Estimated by a model fitted to DFT

body-centered cubic Nb (110)/triclinic Mg2V2O7 (001) was studied in ML-predicted r²SCAN+rVV10 (remark: this method failed a lab check: work of separation), where its work per unit area to separate the interface into two free surfaces equals 2 J m⁻².